Estimated by a model fitted to DFT

We ran estimated HSE06 on sodium at a zinc site paired with substitutional sodium on the zinc sublattice in zinc-blende ZnS (remark: shallow levels aren't counted) and found that its energy of the -1/-2 transition above the valence band top is 0.46 eV.